Estimated by a model fitted to DFT

Q: What does estimated HSE06 give for Si in place of one Ge atom beside Al on the Ge site in tetragonal GeO2?
A: The fixed-charge binding energy (q = 0) is 0.14 eV.

Task: estimate the ML-predicted HSE06 result for Be on Si's site next to interstitial Ni in 4H-SiC (space group P63mc).
Answer: complex binding energy for total charge 0 2.46 eV